# Estimates from a network trained on simulations

| Compound | Space group | Theory | Rigidity modulus [GPa] |
|---|---|---|---|
| CuMg$_{14}$CaO$_{16}$ | P4/mmm, no. 123 | ML-r2SCAN+U | 121 |